| compound | method | specific mass [g/cc] |
|---|---|---|
| melt-quenched amorphous Si₀.₄₈Y₀.₂₇Mg₀.₂₅O₁.₆₁ | an ML model of a learned potential | 3.37 |
| melt-quenched amorphous GaAlOxNy (Ga:Al = 70:30, O:N = 80:20) | an ML model of a learned potential | 3.97 |
| melt-quenched amorphous GeTaSrOxNy (Ge:Ta:Sr = 40:33:27, O:N = 77:23) | an ML model of a learned potential | 5.49 |
| melt-quenched amorphous Ga0.31Ge0.19Si0.5 | an ML model of a learned potential | 4.23 |
| melt-quenched amorphous MgSiOxNy (Mg:Si = 61:39, O:N = 76:24) | an ML model of a learned potential | 2.82 |
| melt-quenched amorphous Ga0.06Ge0.06As0.18Se0.63S0.07 | an ML model of a learned potential | 4.10 |
| melt-quenched amorphous Si0.17Sb0.08Te0.14Se0.27S0.34 | an ML model of a learned potential | 3.38 |
| glassy Si0.91Ta0.05Sr0.04Ox | an ML model of a learned potential | 2.53 |